According to ML-r2SCAN+rVV10 with HSE06 band edges, Fm-3m La(111) on P63mc ZnS(10-10) [4H polytype] (remark: this method failed a lab check) has an electron injection barrier of 0.8 eV. According to an ML model of a dielectric-dependent hybrid+SOC, the interface of LaxBi1−xInO3 (x = 0.5) with KxNa1−xNbO3 (x = 0.5) grown on SrTiO3(001) (remark: this method failed a lab check) has a conduction-band offset (K0.5Na0.5NbO3 minus La0.5Bi0.5InO3) of -1.7 eV. At the ML-r2SCAN meta-GGA level, Zr2Al8CuAsPt5 in Cmcm, #63 shows a free-carrier plasma frequency of 3.6 eV. At the ML-r2SCAN+rVV10 level, Bi0.5Si0.5O1.75 glass (remark: a learned potential made the glass) shows a formation energy per atom of -2.2 eV per atom. At the ML model of an optimally tuned hybrid with spin-orbit coupling level, Bi4Ta2O11 in P-1, #2 shows a predicted VBM–CBM gap of 4.1 eV. According to ML-HSE06 hybrid DFT, Sr7Zn2AgSb9Pd12 in Cmm2, #35 has a predicted VBM–CBM gap of 0.0 eV. At the ML-HSE06 on a learned potential's paths level, Ag vacancy diffusion in C5H5AgO4 in C2/c, #15 (ion charge: 2, path: the easiest) shows a migration energy of 0.9 eV. At the ML-r2SCAN meta-GGA level, Nb and Zr on each other's sites in ZrNb3O6 in R-3 (charge: 0) shows a formation energy of a close antisite pair of 2.1 eV. According to ML-r2SCAN with hybrid band edges, the amorphous Zr0.6Ca0.4O1.6/monolayer WSe2 interface (remark: a learned potential made the glass; this method failed a lab check) has an electron injection barrier of 2.3 eV. At the ML-GGA-PBEsol level, a (03-1)-oriented surface of InGe3As3P in P-1, #2 shows a surface energy per unit area of 0.5 J m-2. At the ML model of a learned potential level, As17S8Si27Te48 glass shows a mass density (ρ) of 4.2 g cm⁻³. According to ML-r2SCAN meta-GGA, chlorine in titanium at 900 K has a free energy of grain boundary segregation of -0.4 eV.